Estimates, from a fitted model

Columns: ML-estimated static dielectric constant; ML-estimated shear modulus [gigapascals]; ML-estimated bulk modulus B [GPa]; ML-estimated Young's modulus [GPa]; ML-estimated Debye temperature Θ_D [K]
MgZrP2O8, 8.7 63 105 160 596
Ba2AlTaO6, 19.4 102 171 258 482
Cr2HgNa2O8, 8.7 17.5 42.7 45.6 283
Ba0.92Ca0.08ZrO3, 53 98 153 237 536
KB3H4O7, 5.1 16.5 26.6 40.7 398
LaB4IO8, 6.8 28.4 55 74 354
Ba5Nb2V2Fe2O18, 19.2 42.3 97 109 359
PbZr0.49Ti0.51O3, 323 41.9 94 108 303
BaGaClO2, 11.1 27.2 59 70 281
Sr2.97Ba0.03CaNb2O9, 32.8 69 124 175 461
NaSiNO, 7.5 64 100 156 677
HfTe0.1S1.9, 27.1 26.2 38.5 63 230
MnTeMoO6, 14.4 28.4 60 73 316
Li2TiCdO4, 15.3 51 103 131 485
I2CoO3Sb2, 12.7 14.2 27.0 35.9 176
Al0.82La0.18N, 14.9 94 169 240 662
Hf3SnSe8, 28.3 22.0 37.8 54 189
TeBr4, 8.7 5.6 10.4 14.6 113
K2MnTiO4, 10.2 26.2 64 68 367
Zn2MnS4 (Cmmm), 11.9 26.1 57 68 299
Sr3TmRhO6 (R-3c), 12.6 66 128 167 412
RbBr3, 6.3 4.33 8.1 11.1 112
Ba4SrTa3.96Ru0.04O15, 33.5 63 120 165 361
Ba6Ni4Ge6SeO25, 9.6 38.8 91 100 372